Approximate values from a learned model for real and hypothetical materials (not simulated directly)

Q: What does an ML model of a dielectric-dependent hybrid + SOC give for the β-AlGa<sub>0.5</sub>In<sub>0.5</sub>O<sub>3</sub>/β-Ga<sub>1.75</sub>In<sub>0.25</sub>O<sub>3</sub> interface on a (−201) β-Al<sub>0.25</sub>Ga<sub>1.75</sub>O<sub>3</sub> substrate (remark: this method failed a lab check)?
A: The electron barrier from the first layer into the second is -0.31 eV.